{"compound": "Ti3Zn4Si5", "space_group": "Pmmm", "method": "ML-PBEsol", "bulk modulus B_0 [GPa]": 129}
{"compound": "V3B4(110)/tetragonal YSi2(001)", "method": "ML-r2SCAN+rVV10", "remark": "this method failed a lab check", "work per unit area to separate the interface into two free surfaces [J/m^2]": 3.1}
{"compound": "Hg2 Mg1 S1 Se2", "space_group": "P3_121", "system": "300 K", "method": "ML-r2SCAN+rVV10", "k_L (no isotope scattering) [W/(m·K)]": 0.7}
{"compound": "monolayer MoS2 on PtTe", "method": "ML-r2SCAN+rVV10", "work of adhesion W_adh for rigid separation [J/m^2]": 0.3}
{"compound": "Al1 O4 Ta1", "space_group": "I4_1md", "system": "point defect Ni_Al, in the growth regime where the defect forms most readily", "method": "ML-r2SCAN with HSE06 band edges", "remark": "further charges may be stable", "formation energy (E_F = E_g/2) [eV]": 0.2}
{"compound": "ZnO(000-1) with a Nb3Ir overlayer", "method": "ML-r2SCAN with HSE06 band edges", "remark": "this method failed a lab check", "Schottky barrier Φ_n [eV]": 0.2}
{"compound": "Bi1 I3 O9", "space_group": "P2/c", "method": "ML-r2SCAN", "formation enthalpy [eV/atom]": -0.5}
{"compound": "amorphous Si54Ca37N9 oxide", "method": "ML-r2SCAN", "remark": "a learned potential made the glass", "static k value": 8}
{"compound": "In1 O1 S1 Sr1", "space_group": "Cmc2_1", "method": "ML-r2SCAN", "low-frequency dielectric constant": 12}
{"compound": "Ba2Nb2O7(010) (Cmc2_1)/Al2TiO5(010)", "method": "ML-r2SCAN+rVV10", "remark": "this method failed a lab check", "work per unit area to separate the interface into two free surfaces [J/m^2]": 0.6}
{"compound": "K6 Pu3 Se12 W1", "space_group": "P2_1/c", "system": "point defect V_Se^×, Se-rich chemical potentials", "method": "ML-r2SCAN+rVV10", "E_form [eV]": 1.3}
{"compound": "amorphous Ge17Si35As48", "method": "an ML model of a learned potential", "density [g/cc]": 4.2}
{"compound": "Si0.4375Ge0.5625/MgS0.25Se0.75 on Si(001)", "method": "ML-HSE06 + spin-orbit coupling", "remark": "this method failed a lab check", "conduction-band edge of MgS0.25Se0.75 above that of Si0.4375Ge0.5625 [eV]": 0.2}
{"compound": "MoSi2(001)/MgB7(011) interface", "method": "ML-r2SCAN+rVV10 with HSE06 band edges", "remark": "this method failed a lab check", "Schottky barrier Φ_n [eV]": 1.1}
{"compound": "BaLaMn4Bi4", "space_group": "P31", "system": "(10-11) surface", "method": "ML-r2SCAN", "surface energy γ [J/m^2]": 0.6}
{"compound": "MgSe2", "space_group": "Pa-3", "system": "N on Se's site", "method": "ML-HSE06", "remark": "further charges may be stable", "(0/−1) level relative to the valence band maximum [eV]": 0.5}
{"compound": "Ti3V8In4C8", "space_group": "P-42m", "system": "(110) surface", "method": "ML-r2SCAN", "work function [eV]": 4.0}
{"compound": "As2 Mg3 O8", "space_group": "Cmce", "method": "ML-r2SCAN", "remark": "without LO-TO splitting", "highest-frequency Γ mode without LO–TO splitting [cm⁻¹]": 907}
{"compound": "LiMg14AlO16", "space_group": "Pmmm", "method": "ML-r2SCAN", "formation enthalpy [eV/atom]": -3.0}
{"compound": "interface between BiCa and ZrO2, with 2 interfacial O atoms per nm²", "method": "ML-r2SCAN", "remark": "a learned potential made the glass; this method failed a lab check", "effective work function [eV]": 3.8}
{"compound": "Al1 Ca2 O7 Sc1 Zr1", "space_group": "P2_1", "method": "ML-r2SCAN", "low-frequency dielectric constant": 21}
{"compound": "Si0.0625Ge0.90625Sn0.03125/Si0.46875Ge0.53125 on Ge(001)", "method": "ML-HSE06 + spin-orbit coupling", "remark": "this method failed a lab check", "conduction-band edge of Si0.46875Ge0.53125 above that of Si0.0625Ge0.90625Sn0.03125 [eV]": -0.3}
{"compound": "Mg4 Po1 Se3", "space_group": "P-3m1", "system": "300 K", "method": "ML-r2SCAN", "k_L (no isotope scattering) [W/(m·K)]": 2.2}
{"compound": "Ba2 F3 I3 Sr1", "space_group": "P4/nmm", "method": "ML-r2SCAN", "κ_L (avg., isotopically pure, 300 K, r2SCAN-BTE) [W/(m·K)]": 1.4}